Machine-learning estimates, not calculations

When the In_Hf-Mn_i pair in monoclinic HfO2 is calculated with estimated HSE06, the binding energy of the complex formed via In_Hf(-1) + Mn_i(+5) → In_Hf–Mn_i(+4) is 1.62 eV.